Machine-learning estimates, not calculations

With estimated r2SCAN+rVV10, we obtain for a film of CaSnO<sub>3</sub>(010) (Pnma) on SrN<sub>2</sub>O<sub>6</sub>(100) (Pa-3) a work of separation of 0.6 J/m². With estimated r2SCAN+rVV10, we obtain for Fd-3m HfMo2(110) on Fm-3m Au(111) a work of separation of 4.11 J/m². Calculations on a film of LaPb<sub>3</sub>(111) (Pm-3m) on CaF<sub>2</sub>(111) (Fm-3m) with estimated r2SCAN+rVV10 (remark: this method failed a lab check: work of separation) yield a work of separation of 0.44 J/m². Calculations on a film of Co(100) (Fm-3m) on RuIn<sub>3</sub>(001) (P4<sub>2</sub>/mnm) with estimated r2SCAN+rVV10 (remark: this method failed a lab check: work of separation) yield a work of separation of 2.56 J/m². Calculations on a film of Pt<sub>2</sub>Si<sub>3</sub>(10-10) (P6<sub>3</sub>/mmc) on ThRh<sub>3</sub>(100) (Pm-3m) with estimated r2SCAN+rVV10 yield a work of separation of 4.78 J/m². With estimated r2SCAN+rVV10, we obtain for a film of Ni(100) (Fm-3m) on Ru<sub>5</sub>Si<sub>3</sub>(100) (Pbam) a work of separation of 4.54 J/m². With estimated r2SCAN+rVV10, we obtain for a film of TaRu(110) (P4/mmm) on BaH<sub>2</sub>(011) (Pnma) (remark: this method failed a lab check: work of separation) a work of separation of 2.05 J/m². Calculations on a film of Tl<sub>2</sub>O(0001) (R-3m) on PbS(100) (Fm-3m) with estimated r2SCAN+rVV10 yield a work of separation of 0.44 J/m².